# Output of a DFT surrogate for real and hypothetical materials (not calculations)

ML-r²SCAN gives Li2CuAsS4(001) surface (space group P-1, #2) an IP of 5.43 eV.
ML-r²SCAN+rVV10 gives AlBiTe2Se(001) surface (space group I-4m2, #119) an IP of 5.31 eV.
ML-r²SCAN predicts that Na2Er2B2SeO10(110) surface (space group P2_1/c, #14) (remark: 4f levels left out) has an IP of 5.59 eV.
ML-r²SCAN predicts that MnWO4(010) surface (space group P2/c, #13) has an IP of 5.63 eV.
ML-r²SCAN predicts that Sr2La2O5(10-12) surface (space group P-3m1, #164) has an IP of 4.08 eV.
ML-r²SCAN predicts that Ca2Sb2O5(100) surface (space group P2_1/m, #11) has an IP of 5.42 eV.
ML-r²SCAN predicts that Pu2SiO8(010) surface (space group C2/c, #15) has an IP of 7.37 eV.
ML-r²SCAN+U+rVV10 predicts that FeSeO4(010) surface (space group Pmn2_1, #31) has an IP of 6.47 eV.
ML-r²SCAN+rVV10 predicts that the (103) surface of C21H15F2NO (space group P21) has an IP of 5.41 eV.
ML-r²SCAN+rVV10 gives RbMnO4(011) surface (space group P2_1/c, #14) an IP of 7.27 eV.
ML-r²SCAN+rVV10 gives the (111) face of BeAlO(PO4) (space group Pnma, #62) an IP of 7.27 eV.
ML-r²SCAN+U+rVV10 gives the (0001) surface of Mn13Si2I24 (space group P-3) an IP of 5.36 eV.
ML-r²SCAN gives Si3P4(001) surface (space group I-42m, #121) an IP of 5.35 eV.
ML-r²SCAN gives the (01-11) surface of LaFe2N3 (space group P-3m1) an IP of 3.24 eV.
ML-r²SCAN predicts that the (100) surface of NaBiS2 (space group Fd-3m) has an IP of 5.04 eV.
ML-GGA-PBEsol predicts that MgZrN2(10-14) surface (space group R-3m, #166) has an IP of 4.16 eV.
ML-r²SCAN predicts that BaZnSiS4(010) surface (space group Ama2, #40) has an IP of 5.11 eV.
ML-r²SCAN+rVV10 predicts that RbVO3(120) surface (space group Pbcm, #57) has an IP of 6.98 eV.
ML-r²SCAN gives the (100) surface of HgFe2O4 (space group Fd-3m) an IP of 5.47 eV.
ML-r²SCAN gives LiCaSb(001) surface (space group Pnma, #62) an IP of 2.92 eV.
ML-r²SCAN predicts that Cs8Hf5O14(10-14) surface (space group R-3c, #167) has an IP of 3.32 eV.
ML-r²SCAN gives Rb6Na3HgAs2F18(001) surface (space group I4_1/a, #88) an IP of 5.28 eV.
ML-r²SCAN+U+rVV10 gives BaMnHfO4(100) surface (space group Pnma, #62) an IP of 3.31 eV.
ML-r²SCAN gives CdNiGeO4(100) surface (space group Pnma, #62) an IP of 5.45 eV.